Pd$_{2}$Au$_{4}$In (Cmmm, No. 65) by ML-r2SCAN → R at λ = 550 nm 57.7 %
Mn$_{3}$Os$_{2}$Si$_{3}$ (P6$_{3}$/mcm, No. 193) by ML-r2SCAN → R at λ = 550 nm 48.9 %
Ca6Ge8P4Ir3N6 (Cmmm) by ML-r2SCAN → R at λ = 550 nm 32.9 %
Ni4Bi3Ga (P-6m2) by ML-r2SCAN → R at λ = 550 nm 53.7 %
Ti3Fe2Pd (Pca21) by ML-r2SCAN → R at λ = 550 nm 51.0 %
Ba3Ca4YTe4S4 (Pm) by ML-r2SCAN+rVV10 → R at λ = 550 nm 17.1 %
ZrPd$_{2}$Pt (Cmcm, No. 63) by ML-r2SCAN → R at λ = 550 nm 56.8 %
Sr$_{2}$Cu$_{2}$Zn$_{15}$ (C2, No. 5) by ML-r2SCAN → R at λ = 550 nm 70.3 %
Mg$_{2}$CoAuN (P4/mmm, No. 123) by ML-r2SCAN → R at λ = 550 nm 57.1 %
Nd$_{7}$Pd$_{2}$Zn$_{2}$ (Imm2, No. 44) by ML-r2SCAN → R at λ = 550 nm 58.4 %
Ca$_{2}$Au$_{3}$Cu$_{4}$ (Pnma, No. 62) by ML-r2SCAN → R at λ = 550 nm 60.0 %
Y6MgAc (P4/mmm) by ML-r2SCAN → R at λ = 550 nm 54.8 %
Ca$_{2}$Ag$_{4}$Zn$_{3}$Ti (P$\bar{4}$m2, No. 115) by ML-r2SCAN → R at λ = 550 nm 70.0 %
NbAs (P2$_{1}$2$_{1}$2$_{1}$, No. 19) by ML-r2SCAN → R at λ = 550 nm 48.7 %
La$_{2}$Ni$_{4}$SbAl$_{3}$ (P$\bar{4}$m2, No. 115) by ML-r2SCAN → R at λ = 550 nm 50.0 %
Sc$_{14}$Nb$_{8}$In$_{7}$Ni$_{2}$B$_{2}$O$_{7}$ (P4/mmm, No. 123) by ML-r2SCAN → R at λ = 550 nm 49.8 %
ZrRh$_{6}$Cu$_{5}$ (Cmmm, No. 65) by ML-r2SCAN → R at λ = 550 nm 59.1 %
Ba$_{2}$Zn$_{4}$In$_{3}$P (P$\bar{4}$m2, No. 115) by ML-r2SCAN → R at λ = 550 nm 52.0 %
UGa$_{3}$ (Pm$\bar{3}$m, No. 221) by ML-r2SCAN → R at λ = 550 nm 62.2 %
YZr$_{2}$Cu (P4mm, No. 99) by ML-r2SCAN → R at λ = 550 nm 58.3 %
Rh$_{2}$ZnSn$_{2}$ (Immm, No. 71) by ML-r2SCAN → R at λ = 550 nm 45.0 %
CaMgAuSn$_{2}$ (Imm2, No. 44) by ML-r2SCAN → R at λ = 550 nm 52.3 %
Ti5VSb2 (P-4m2) by ML-r2SCAN → R at λ = 550 nm 54.1 %
SrPdAuSc$_{2}$ (Pm, No. 6) by ML-r2SCAN → R at λ = 550 nm 48.9 %